Surrogate-model predictions

Crystal & Case & Method & Remark & Result \\
\hline
4H-SiC & nearest-neighbour pair of one Be atom in an interstitial position and N occupying one C site & ML-estimated HSE06 & shallow levels aren't counted & depth of the +1/0 level below the CBM 0.03 eV \\
polar orthorhombic HfO2 & N substituting for O next to a missing Hf atom & estimated HSE06 & shallow levels aren't counted & position of the -3/-5 level above the VBM 3.08 eV \\